Rough figures, taken from calculations and perturbed at random

With approximate HSE06, we obtain for the nearest-neighbour configuration of substitutional Ga on the Al site and one Ga atom in place of a host Al atom in θ-Al2O3 a binding energy (positive if they attract) (between neutral defects) of 0.23 eV.
With approximate HSE06, we obtain for the P_S-Ti_Mo complex in 2H-MoS2 a binding energy (positive if they attract) (P_S(-1) + Ti_Mo(-1) → P_S–Ti_Mo(-2)) of -0.81 eV.
Calculations on a nearest-neighbor pair of a Sc_Ga substitution and carbon replacing a nitrogen atom in wurtzite GaN with approximate HSE06 yield a defect-pair binding energy for C_N(-1) + Sc_Ga(0) → C_N–Sc_Ga(-1) of -0.52 eV.
With approximate HSE06, we obtain for N on the O sublattice directly beside the F_i defect in monoclinic ZrO2 [P21/c] (remark: N_O–F_i(+3) can rearrange into a lower defect; the host may rearrange around N_O–F_i(+3); N_O–F_i can rearrange into a lower defect; F_i can rearrange into a lower defect) a binding energy of the complex formed via N_O(+4) + F_i(-1) → N_O–F_i(+3) of 2.29 eV.
Calculations on a vacant O site beside an O vacancy in tetragonal SrTiO3 [I4/mcm] with approximate HSE06 (remark: sensitive to the host's soft mode; the perfect host can distort, which the reference lacks; v_O–v_O(+4) may not be converged) yield a neutral-state association energy of -0.15 eV.
Calculations on a nearest-neighbor pair of Ta replacing a Hf atom and Mg replacing a Hf atom in monoclinic HfO2 with approximate HSE06 yield a reaction energy gain for Mg_Hf(-2) + Ta_Hf(+1) → Mg_Hf–Ta_Hf(-1) of 0.74 eV.
Calculations on substitutional nitrogen on the carbon sublattice paired with a vacant carbon site in 4H-SiC with approximate HSE06 yield a fixed-charge binding energy for N_C(+1) + v_C(+2) → N_C–v_C(+3) of -1.04 eV.
Calculations on substitutional Ga on the Zn site as a nearest neighbour of Sn at a site normally held by Ga in InGaZnO4 [P2/m] (an ordered alloy) with approximate HSE06 yield a binding energy with pair and constituents neutral of -0.7 eV.